Estimates for ideal, clean interfaces

{"formula": "tetragonal TiAlN₂ (001) [rock salt (100)] on antifluorite Na₂Te (110)", "xc": "ML-estimated r2SCAN+rVV10", "remark": "this method failed a lab check: work of separation", "work of separation W_sep [J/m^2]": 0.64}
{"formula": "WC-type MoP (101̄1) on orthorhombic Sr₂Sn (001)", "xc": "ML-estimated r2SCAN+rVV10", "remark": "this method failed a lab check: work of separation", "work of separation W_sep [J/m^2]": 1.78}
{"formula": "Fm-3m Pd(111) on Cmce KO(111)", "xc": "ML-estimated r2SCAN+rVV10", "remark": "this method failed a lab check: work of separation", "work of separation W_sep [J/m^2]": 0.65}
{"formula": "Pm-3n Mo3Ga(110) on R3m InSe(0001)", "xc": "ML-estimated r2SCAN+rVV10", "remark": "this method failed a lab check: work of separation", "work of separation W_sep [J/m^2]": 1.78}
{"formula": "cubic ZrIr₃ (100) on scheelite-type HfGeO₄ (001)", "xc": "ML-estimated r2SCAN+rVV10", "remark": "this method failed a lab check: work of separation", "work of separation W_sep [J/m^2]": 2.04}
{"formula": "orthorhombic Rh₂S₃ (001) on tetragonal CuInSe₂ (110)", "xc": "ML-estimated r2SCAN+rVV10", "work of separation W_sep [J/m^2]": 0.93}
{"formula": "hexagonal Be (101̄0) on rhombohedral MoS₂ (0001)", "xc": "ML-estimated r2SCAN+rVV10", "remark": "this method failed a lab check: work of separation", "work of separation W_sep [J/m^2]": 0.45}
{"formula": "Cmc21 MoP2(111) on I4/mmm In(110)", "xc": "ML-estimated r2SCAN+rVV10", "work of separation W_sep [J/m^2]": 1.5}
{"formula": "Pnma TiB(001) on F-43m CdS(100)", "xc": "ML-estimated r2SCAN+rVV10", "remark": "this method failed a lab check: work of separation", "work of separation W_sep [J/m^2]": 2.82}
{"formula": "rock-salt PaN (111) on bcc Na (100)", "xc": "ML-estimated r2SCAN+rVV10", "work of separation W_sep [J/m^2]": 1.03}
{"formula": "Im-3m W(100) on Pm-3n Cr3Si(100)", "xc": "ML-estimated r2SCAN+rVV10", "work of separation W_sep [J/m^2]": 5.86}
{"formula": "hexagonal LaCu₂ (101̄1) on cubic NaCl (110)", "xc": "ML-estimated r2SCAN+rVV10", "remark": "this method failed a lab check: work of separation", "work of separation W_sep [J/m^2]": 0.61}
{"formula": "P63/mmc MnAs(10-10) on Pnma LaGaO3(001)", "xc": "ML-estimated r2SCAN+rVV10", "remark": "this method failed a lab check: work of separation", "work of separation W_sep [J/m^2]": 1.14}
{"formula": "trigonal Ta₂C (0001) on rhombohedral Ba₂PCl (0001)", "xc": "ML-estimated r2SCAN+rVV10", "remark": "this method failed a lab check: work of separation", "work of separation W_sep [J/m^2]": 0.87}
{"formula": "fcc Pt (100) on hexagonal ScTe (101̄3)", "xc": "ML-estimated r2SCAN+rVV10", "work of separation W_sep [J/m^2]": 4.09}
{"formula": "TaN (101̄1) (P6̄2m) on cubic HoTl (110)", "xc": "ML-estimated r2SCAN+rVV10", "work of separation W_sep [J/m^2]": 2.63}
{"formula": "rhombohedral B₆As (101̄1) on orthorhombic AgCuS (100)", "xc": "ML-estimated r2SCAN+rVV10", "work of separation W_sep [J/m^2]": 1.78}
{"formula": "tetragonal TiH₂ (101) on trigonal IrGe₄ (0001)", "xc": "ML-estimated r2SCAN+rVV10", "work of separation W_sep [J/m^2]": 2.19}
{"formula": "cubic TaIr₃ (111) on tetragonal MgF₂ (101)", "xc": "ML-estimated r2SCAN+rVV10", "remark": "this method failed a lab check: work of separation", "work of separation W_sep [J/m^2]": 1.16}
{"formula": "cubic Fe (100) on rock-salt NaH (100)", "xc": "ML-estimated r2SCAN+rVV10", "remark": "this method failed a lab check: work of separation", "work of separation W_sep [J/m^2]": 1.22}
{"formula": "tetragonal Nb₅Ge₃ (101) on columbite MgNb₂O₆ (100)", "xc": "ML-estimated r2SCAN+rVV10", "remark": "this method failed a lab check: work of separation", "work of separation W_sep [J/m^2]": 1.87}
{"formula": "orthorhombic BaPd (010) on cubic GeTe (110)", "xc": "ML-estimated r2SCAN+rVV10", "remark": "this method failed a lab check: work of separation", "work of separation W_sep [J/m^2]": 1.09}
{"formula": "hexagonal Zn (0001) on cubic YMg (110)", "xc": "ML-estimated r2SCAN+rVV10", "work of separation W_sep [J/m^2]": 2.01}
{"formula": "orthorhombic YGe (010) on orthorhombic SrRuO₃ (100)", "xc": "ML-estimated r2SCAN+rVV10", "work of separation W_sep [J/m^2]": 2.61}